{"compound": "AgBe3AlO5", "space_group": "R3m", "method": "ML-HSE06", "estimated band gap [eV]": 3.6}
{"compound": "Mg2AuGaSe4", "space_group": "I-42m", "system": "temperature: 300", "method": "ML-r2SCAN+rVV10", "mean lattice thermal conductivity with one isotope of each element at 300 K by the Boltzmann equation in r2SCAN [W/(m K)]": 0.8}